Estimates, from a fitted model

# ML-estimated band-gap energy [eV]; ML-estimated ΔH_f [eV/atom]; ML-estimated Debye temperature [kelvin]; ML-estimated highest zone-centre phonon frequency [cm-1]; ML-estimated coefficient of thermal conductivity [W/m·K]
Bi2ScO4Cl is 2.55, -2.15, 310, 583, 1.95
RbMn0.03Fe0.97Mo2O8 is 2.17, -1.99, 267, 963, 2.40
Ni0.77Zn0.23O is 3.63, -1.37, 556, 525, 11.2
Ba4Sb1.5P0.5O is 1.00, -1.66, 188, 292, 0.74
TlAsOS is 2.28, -0.70, 159, 693, 0.96
Rb2Al3Sn4PS16 is 2.67, -0.91, 223, 579, 0.76
B2PdSe4 is 1.58, -0.33, 249, 708, 6.9
NbHCu2O5 is 2.59, -1.65, 379, 2161, 2.39
ZnSbS is 1.14, -0.46, 254, 313, 2.74
KDySe4 is 1.68, -1.32, 210, 247, 1.21
LaV0.94P0.06O4 is 3.46, -3.19, 388, 926, 4.19
BaAgSeF is 2.49, -2.23, 229, 253, 1.24
Ca0.99Co0.01O is 5.89, -3.27, 648, 322, 17.6
SiC6Sb2H18Cl4 is 3.96, -0.26, 201, 3018, 1.45
Hf3Er2CrO12 is 2.79, -3.43, 403, 826, 2.48
Zn0.54Cd0.46S is 2.91, -0.90, 271, 332, 5.7
CdTiSe3 is 0.64, -0.98, 209, 281, 0.90
CsCl0.04I0.96 is 6.04, -1.83, 125, 71.3, 0.89
monoclinic RbEu2SbSe6 [P21/c, #14] is 0.92, -1.30, 168, 230, 0.69
CuIn0.74Al0.26S2 is 1.78, -0.71, 290, 436, 2.53
Lu0.94Eu0.06PO4 is 8.53, -3.39, 484, 1087, 8.0
Cd2SiGeSb4 is 0.52, -0.03, 215, 337, 3.02
Zr0.98Ti0.02Se2O6 is 4.63, -1.85, 277, 937, 2.34
Al2Se2O7 is 5.40, -2.05, 426, 935, 3.15